Li4PSb3O12 (space group R3), Sb and P on each other's sites, charge: 0 by ML-r2SCAN meta-GGA => defect formation energy E_form of a closely spaced antisite pair 0.49 eV
La3MnWO6S3 (space group P6_3/m), pair of W_S and S_W antisite defects, charge: 0 by ML-r2SCAN meta-GGA => defect formation energy E_form of a closely spaced antisite pair 7.79 eV
Sr2As3ZnSi4 (space group P-4m2), pair of As_Zn and Zn_As antisite defects, charge: 0 by ML-r2SCAN meta-GGA => defect formation energy E_form of a closely spaced antisite pair 0.97 eV
Al3Sn(BO3)4 (space group R32), pair of Al_Sn and Sn_Al antisite defects, charge: 0 by ML-r2SCAN meta-GGA => defect formation energy E_form of a closely spaced antisite pair 1.29 eV
ordered I0.5Br2.5Sn (space group I4/mcm), pair of I_Sn and Sn_I antisite defects, charge: 0 by ML-r2SCAN+rVV10 => defect formation energy E_form of a closely spaced antisite pair 1.96 eV
Al2S (space group P31m), pair of Al_S and S_Al antisite defects, charge: 0 by ML-r2SCAN+rVV10 => defect formation energy E_form of a closely spaced antisite pair 1.79 eV
Au3Si (space group Pmmn), Au and Si on each other's sites, charge: 0 by ML-r2SCAN meta-GGA => defect formation energy E_form of a closely spaced antisite pair 0.47 eV
Pt3Al (space group C2/m), pair of Pt_Al and Al_Pt antisite defects, charge: 0 by ML-r2SCAN meta-GGA => defect formation energy E_form of a closely spaced antisite pair 1.55 eV
La3Zn3In6SbSe12 (space group Cm), pair of La_Sb and Sb_La antisite defects, charge: 0 by ML-r2SCAN+rVV10 => defect formation energy E_form of a closely spaced antisite pair 0.99 eV
Y6HfO12 (space group R-3), pair of Hf_Y and Y_Hf antisite defects, charge: 0 by ML-r2SCAN meta-GGA => defect formation energy E_form of a closely spaced antisite pair 0.13 eV
Tm2Ru2Sn (space group C2/c), pair of Ru_Sn and Sn_Ru antisite defects, charge: 0 by ML-r2SCAN meta-GGA => defect formation energy E_form of a closely spaced antisite pair 1.76 eV
Al2Te5 (space group I4/m), pair of Al_Te and Te_Al antisite defects, charge: 0 by ML-r2SCAN+rVV10 => defect formation energy E_form of a closely spaced antisite pair 3.13 eV
Sc6Cu14Pt7 (space group Cc), pair of Sc_Cu and Cu_Sc antisite defects, charge: 0 by ML-r2SCAN meta-GGA => defect formation energy E_form of a closely spaced antisite pair 1.24 eV
CaPtGa (space group P-62c), pair of Ga_Pt and Pt_Ga antisite defects, charge: 0 by ML-r2SCAN meta-GGA => defect formation energy E_form of a closely spaced antisite pair 1.11 eV
FrSn2Cl5 (space group I4/mcm), pair of Fr_Sn and Sn_Fr antisite defects, charge: 0 by ML-r2SCAN+rVV10 => defect formation energy E_form of a closely spaced antisite pair 0.48 eV
BiGaO3 (space group Pna2_1), pair of Bi_Ga and Ga_Bi antisite defects, charge: 0 by ML-r2SCAN meta-GGA => defect formation energy E_form of a closely spaced antisite pair 1.93 eV
Ta3Ir12As2 (space group C222), pair of Ir_As and As_Ir antisite defects, charge: 0 by ML-r2SCAN meta-GGA => defect formation energy E_form of a closely spaced antisite pair 1.78 eV
ZrMo2 (space group I4/mcm), pair of Mo_Zr and Zr_Mo antisite defects, charge: 0 by ML-r2SCAN meta-GGA => defect formation energy E_form of a closely spaced antisite pair 1.68 eV
KBaBi (space group F-43m), pair of K_Bi and Bi_K antisite defects, charge: 0 by ML-r2SCAN meta-GGA => defect formation energy E_form of a closely spaced antisite pair 2.98 eV
NiPt3Si4 (space group P2_1/m), pair of Ni_Pt and Pt_Ni antisite defects, charge: 0 by ML-r2SCAN meta-GGA => defect formation energy E_form of a closely spaced antisite pair -0.03 eV
CaZn3(CO3)4 (space group R32), Ca and C on each other's sites, charge: 0 by ML-r2SCAN meta-GGA => defect formation energy E_form of a closely spaced antisite pair 4.41 eV
Ga3Sn5 (space group P4/mmm), Sn and Ga on each other's sites, charge: 0 by ML-r2SCAN+rVV10 => defect formation energy E_form of a closely spaced antisite pair 0.01 eV
MnP4 (space group Cc), pair of Mn_P and P_Mn antisite defects, charge: 0 by ML-r2SCAN meta-GGA => defect formation energy E_form of a closely spaced antisite pair 3.82 eV
LuSeGe (space group I4/mmm), pair of Se_Lu and Lu_Se antisite defects, charge: 0 by ML-r2SCAN meta-GGA => defect formation energy E_form of a closely spaced antisite pair 5.87 eV